Properties predicted by machine learning (not calculations):

We ran ML-DFT (r2SCAN) on MgTeAg (space group P4/nmm) and found that its bulk/shear modulus ratio is 3.20.
When C₃H₅N₅O₃Zn (space group Cc, #9) is calculated with ML-r2SCAN+rVV10, the bulk/shear modulus ratio is 2.51.